Estimated by a model fitted to DFT

RbHoS2(0001) (R-3m)/K2PdCl4(100) (P4/mmm) by estimated r²SCAN+rVV10 -> interface separation energy 0.8 J/m²